Values estimated by a neural network for possibly hypothetical materials (not first-principles results)

With ML-r²SCAN+U, we obtain for YAlCoF₆ (P312) (at T = 300 K) a median group speed of heat-conducting phonon modes of 2.9 km/s. With ML-r²SCAN+rVV10, we obtain for MgCdHfS4 (Imma) (at 300 K) a median group speed of heat-conducting phonon modes of 2.3 km/s. Calculations on Ba₅YMn₂W₂C₂O₁₇ (P4/nmm) (at T = 300 K) with ML-r²SCAN+U yield a median group speed of heat-conducting phonon modes of 2.6 km/s. With ML-r²SCAN, we obtain for InS3 (C2) (at 300 K) a median group speed of heat-conducting phonon modes of 1.8 km/s. With ML-r²SCAN, we obtain for Sr₃Te₂O₉ (P6₃/mmc) (at T = 300 K) a median group speed of heat-conducting phonon modes of 2.3 km/s. With ML-r²SCAN+U, we obtain for manganese(III) oxychloride (MnOCl) (R3m) (at T = 300 K) a median group speed of heat-conducting phonon modes of 3.4 km/s. Calculations on BaSrF₄ (C2/c) (at T = 300 K) with ML-r²SCAN yield a median group speed of heat-conducting phonon modes of 2.3 km/s. With ML-r²SCAN+rVV10, we obtain for Sr₂SiTe₂Po₂ (P2₁/m) (at T = 300 K) a median group speed of heat-conducting phonon modes of 1.3 km/s. With ML-r²SCAN, we obtain for zinc orthosilicate (Zn₂SiO₄) (Pnma) (at T = 300 K) a median group speed of heat-conducting phonon modes of 2.9 km/s. With ML-r²SCAN, we obtain for CuSrPtO4 (Imma) (at 300 K) a median group speed of heat-conducting phonon modes of 2.5 km/s. With ML-r²SCAN, we obtain for SrGd₂PtO₅ (P4/mbm) (at T = 300 K) a median group speed of heat-conducting phonon modes of 2.2 km/s. With ML-r²SCAN, we obtain for Sr₆Co(CN₂)₂N₃ (P2₁2₁2) (at T = 300 K) a median group speed of heat-conducting phonon modes of 2.3 km/s.